1. Cs3Gd3Mg3Se11Te in Cmcm, temperature: 300: ML-r²SCAN+rVV10 mean lattice thermal conductivity with one isotope of each element at 300 K by the Boltzmann equation in r2SCAN 0.95 W/(m K)
2. amorphous Al61Si34P5 oxide: ML-r²SCAN+rVV10 (remark: a learned potential made the glass) Young's modulus 104 GPa
3. RaAl2Se4 in I422: ML-r²SCAN+rVV10 mean electron mass 0.38 m_e
4. Pt(001) on Zr-ended ZrB2(0001) (aluminium diboride structure): ML-r²SCAN+rVV10 (remark: this method failed a lab check) work of separation 6.20 J/m²